formula	symmetry	theory	absorption cross section per particle volume (C_abs/V) for a small sphere immersed in water, 400 to 700 nm [μm²/μm³]
Sr2CrGa3	P63/mmc	ML-DFT-r2SCAN	17.6
Pd8In2Al	P4/mmm	ML-DFT-r2SCAN	17.6
VCo6Ge	P4/mmm	ML-DFT-r2SCAN	10.8
Ga4Fe4Ir3Pt4Rh	F-43m	ML-DFT-r2SCAN	11.5
LiTaNb2	Cmmm	ML-DFT-r2SCAN	15.7
Si3Ni	R-3m	ML-DFT-r2SCAN	9.4
Sc2HRu5Si2	P4/mbm	ML-DFT-r2SCAN	11.6
Mg2LaZn3	P4/mmm	ML-DFT-r2SCAN	14.9
Zr6AuGa	P4/mmm	ML-DFT-r2SCAN	15.9
ScIn	Pm-3m	ML-DFT-r2SCAN	14.9
CaSiB	P-6m2	ML-DFT-r2SCAN	13.7
CuZn13	C2/m	ML-DFT-r2SCAN	5.61